Surrogate-model predictions for known or invented materials (not first-principles results):

crystal & space group & theory & estimated band gap [eV] \\
\hline
BiTiO4 & P-1 & ML-HSE06 & 2.11 \\